Estimated by a model fitted to DFT

[ML-estimated HSE06] monoclinic HfO2, As on Hf's site next to interstitial F: E_B (neutral) = 2.84 eV